Machine-learning estimates, not calculations

With ML-estimated HSE06, we obtain for Hf on Ge's site next to interstitial F in SiGe, ordered as zinc blende (the real alloy is random) (remark: shallow levels aren't counted) a +1/-1 level, VBM-referenced of 0.44 eV.

With surrogate HSE06, we obtain for an Al_Hf substitution paired with a vacancy on the O site in Hf0.5Zr0.5O2 in hafnia's polar orthorhombic form, with Hf and Zr in alternate (001) planes (remark: shallow levels aren't counted) a +1/0 ionization level above the VBM of 4.22 eV.

Calculations on S at a N site paired with the N vacancy in wurtzite GaN with ML-predicted HSE06 (remark: shallow levels aren't counted) yield a ε(+2/+1) referenced to the valence band edge of 2.43 eV.

Calculations on a defect pair of substitutional P and substitutional vanadium in cubic C (carbon) [Fd-3m] with ML-predicted hybrid DFT (HSE06) (remark: shallow levels aren't counted) yield a (2+/1+) level relative to the valence band maximum of 1.09 eV.